Surrogate-model predictions

When Pt(111) bonded to Ti-terminated TiB2(0001) is calculated with ML-r²SCAN+rVV10 (remark: this method has passed no lab check, and failed one on pairs that react), the reversible work per unit area to separate the interface into two free surfaces is 6.38 J/m².
We ran ML-r²SCAN+rVV10 on P6222 NbGe2(10-11)/P63/mmc Co(10-10) and found that its work per unit area to separate the interface into two free surfaces is 3.42 J/m².
When Pm-3m HfRu(110)/R-3c TeO3(10-11) is calculated with ML-r²SCAN+rVV10 (remark: this method failed a lab check: work of separation), the work per unit area to separate the interface into two free surfaces is 6.22 J/m².
When Fm-3m CoSi2(110)/P4/nmm ZrS(001) is calculated with ML-r²SCAN+rVV10, the work per unit area to separate the interface into two free surfaces is 1.66 J/m².
We ran ML-r²SCAN+rVV10 on I4/mcm Zr2Ni(101)/R-3m MgCN2(01-12) (remark: this method failed a lab check: work of separation) and found that its work per unit area to separate the interface into two free surfaces is 1.08 J/m².
When F-43m GaAs(100)/Pnnm OsP2(101) is calculated with ML-r²SCAN+rVV10, the work per unit area to separate the interface into two free surfaces is 2 J/m².
We ran ML-r²SCAN+rVV10 on P63mc Ru7B3(10-10)/Pnma CuSbS2(100) (remark: this method failed a lab check: work of separation) and found that its work per unit area to separate the interface into two free surfaces is 2.31 J/m².
We ran ML-r²SCAN+rVV10 on Pm-3m TiIr3(100)/I4/mmm Sr2TiO4(001) (remark: this method failed a lab check: work of separation) and found that its work per unit area to separate the interface into two free surfaces is 2.05 J/m².
We ran ML-r²SCAN+rVV10 on Cmcm CaAg(010)/P63/mmc NiAs(10-11) and found that its work per unit area to separate the interface into two free surfaces is 2.06 J/m².
When P-6m2 LiPd(10-11)/P4/nmm HfSiS(001) is calculated with ML-r²SCAN+rVV10, the work per unit area to separate the interface into two free surfaces is 1.3 J/m².
When Cmcm Ta3N5(001) on I4/mcm Ba3SiO5(110) is calculated with ML-r²SCAN+rVV10, the work per unit area to separate the interface into two free surfaces is 2.21 J/m².
When F-43m InAs(110)/R-3m Sb2Te3(0001) is calculated with ML-r²SCAN+rVV10, the work per unit area to separate the interface into two free surfaces is 0.23 J/m².
We ran ML-r²SCAN+rVV10 on P-3m1 Ni2In3(0001) on I-4 Ni3P(110) and found that its work per unit area to separate the interface into two free surfaces is 2.1 J/m².
When F-43m CdSe(110)/Cmcm NaAlF4(010) is calculated with ML-r²SCAN+rVV10, the work per unit area to separate the interface into two free surfaces is 0.21 J/m².
We ran ML-r²SCAN+rVV10 on P63/mmc Nb4AlC3(0001)/P4/mbm V3B2(201) and found that its work per unit area to separate the interface into two free surfaces is 5.11 J/m².
When P-62m Pt2Ge(10-10)/Pnma NiGe(001) is calculated with ML-r²SCAN+rVV10, the work per unit area to separate the interface into two free surfaces is 2.84 J/m².